Estimates, from a fitted model

Each compound, then its ML-estimated band gap [eV]
KNi₃V₃O₁₁ 1.97
Gd2Te2S2O5 [I4/mmm] 2.79
Al₄GaAgSe₈ 2.66
Cs₀.₉₈Rb₀.₀₂As 0.84
Cs₀.₅Rb₀.₅PrZnTe₃ 1.75
KTa₃S₂O₁₂ [P-3m1, trigonal] 4.00
InBi₂Se₀.₂S₃.₈Cl 1.53
Sr₂Mg₀.₉₇Ba₀.₀₃B₂O₆ 7.21
CuNa6O10Ti2 2.23
Zn₆FeAs₅ 0.79
GePbSe₃ 1.56
Ge₀.₁S₀.₂Sn₀.₉Se₀.₈ 0.91
Cs₃La₀.₇₄Sb₁.₂₆Br₉ 2.61
Li2Ca0.05Eu0.95GeS4 2.56
CsTaO₃ 3.86
CsGeNbS₅ 1.86
BaAgB₅S₉ 2.86
GaSBr₇ 2.61
YbSb2S3.7O0.3 1.17
TlAsO₄ 2.87
InSb₀.₃₃As₀.₆₇ 0.15
CsVWO₆ 2.72
PbBi₀.₄₃Sb₁.₅₇Te₄ 0.21
EuHgGeS₄ [Ama2, orthorhombic] 2.35